Estimated by a model fitted to DFT

ordered Hf0.5Zr0.5O2 (space group Pc), substitutional strontium impurity at the hafnium site complexed with a substitutional carbon impurity at the oxygen site, modeled as an ordered alloy by ML-estimated DFT-HSE06 => E_bind for C_O^4+ + Sr_Hf^2- -> (C_O–Sr_Hf)^2+ (positive = bound) 1.91 eV
4H-carborundum (space group P6_3mc), vacant carbon site complexed with a substitutional phosphorus impurity at the carbon site by ML-DFT-HSE06 => E_bind for E_F at the VBM (positive = bound) -0.5 eV
indium gallium zinc oxide (InGaZnO4) (space group P2/m), substitutional fluorine impurity at the oxygen site complexed with a substitutional beryllium impurity at the gallium site, modeled as an ordered alloy by ML-predicted DFT-HSE06 => E_bind for neutral pair from neutral constituents (positive = bound) 3.09 eV
germanium (Ge), substitutional silicon dopant complexed with a substitutional beryllium dopant by ML-DFT-HSE06 => E_bind for neutral pair from neutral constituents (positive = bound) -0.11 eV
aluminium nitride (AlN), beryllium interstitial complexed with a substitutional beryllium impurity at the aluminum site by ML-DFT-HSE06 => E_bind for E_F at the VBM (positive = bound) 1.27 eV
monoclinic hafnium dioxide, substitutional tungsten impurity at the hafnium site complexed with a substitutional carbon impurity at the oxygen site by ML-predicted DFT-HSE06 => E_bind for C_O^6+ + W_Hf^2+ -> (C_O–W_Hf)^8+ (positive = bound) -2.31 eV
β-gallia (space group C2/m), substitutional hafnium impurity at the gallium site complexed with a substitutional iron impurity at the gallium site by ML-predicted DFT-HSE06 => E_bind for Fe_Ga^- + Hf_Ga^+ -> (Fe_Ga–Hf_Ga)^0 (positive = bound) 0.61 eV
elemental silicon (Si), iron interstitial complexed with a substitutional bismuth dopant by surrogate DFT-HSE06 => E_bind for E_F at the VBM (positive = bound) -0.37 eV
β-Si3N4 (space group P63/m), Sn on Si's site next to a vacancy of N by surrogate DFT-HSE06 => E_bind for E_F at midgap (positive = bound) 2.13 eV